ML estimates for possibly hypothetical materials (not simulated directly).

the ZrO2(310) surface (Pbcn) was studied in ML-BEEF-vdW, on RPBE's structures, where its E_ads(O) from BEEF-vdW equals 2.2 eV. Sr6Sb2PN (P21/c) was studied in ML-r²SCAN+rVV10, where its electron band mass equals 0.25 m₀.